Rough figures, taken from calculations and perturbed at random.

Approximate r²SCAN puts the migration energy barrier along the [0 1 0] direction for diffusion of the S_O-V_O complex in θ-alumina (neutral) (remark: At the highest saddle the closed shell isn't the lowest electronic state) at about 4.31 eV.
With the approximate r²SCAN functional, the three-dimensional migration energy for Ca hopping between interstitial positions in bixbyite indium oxide (+2 charge state) works out to 1.3 eV.
The approximate r²SCAN value of the three-dimensional migration energy for diffusion of the Ge_Si-V_Si complex in fluorite-type cobalt disilicide is 1.69 eV.
According to approximate HSE06, the migration energy barrier along the [0 0 1] direction for Ti migration by the vacancy mechanism in ZrO2 (P21/c, monoclinic, on Zr's site, paired with a vacancy of Zr, charge -4) equals about 2.4 eV.
The approximate r²SCAN number for the migration energy barrier along the [0 0 1] direction of P hopping between interstitial positions in rutile titanium dioxide (+5 charge state) (remark: In r2SCAN a form with the displaced host atom further from the guest, or the host further rearranged, lies up to 0.5 eV below the lowest compact form) is 0.30 eV.
According to approximate HSE06, the migration barrier within the (0 0 1) plane for Be hopping between interstitial positions in rhombohedral lithium tantalate (+2 charge state) equals 0.57 eV.
The approximate r²SCAN functional places the three-dimensional migration energy for diffusion of the Mn_Ni-V_Ni complex in fluorite-type nickel disilicide (remark: The final single points moved r2SCAN's barrier by +0.35 eV, so it depends on the k-points, or on which electronic state a run finds; In r2SCAN the search met a form with two or more host atoms on other elements' sites, 1.5 eV under the path's top; The r2SCAN search in 96 sites also met a path whose top is at only about 3.0 eV) at about 3.88 eV.
The short answer is that the approximate r²SCAN three-dimensional migration energy for diffusion of the Mo_Co-V_Co complex in hcp cobalt is about 0.81 eV.
Density functional theory with approximate r²SCAN puts the three-dimensional migration energy for Au migration by the interstitial mechanism in BN (F-43m, zinc-blende, charge +1) at about 3.75 eV.
Modelling diffusion of the B_Sc-V_Sc complex in bixbyite scandium oxide (-3 charge state) with approximate HSE06, one finds that the three-dimensional migration energy is 3.1 eV.
We report the approximate r²SCAN migration barrier within the (0 0 1) plane for Be migration by the interstitial mechanism in SiC (P63mc, 4H, charge +2) as about 2.35 eV.
The approximate HSE06 value of the migration energy barrier along the [2 1 1] direction for Pt migration by the interstitial mechanism in LiTaO3 (R3c, rhombohedral, charge 0) is 0.79 eV.
When diffusion of the S_O-V_O complex in hexagonal lanthanum oxide (+2 charge state) is treated with approximate r²SCAN, the migration barrier within the (0 0 1) plane is 2.07 eV.
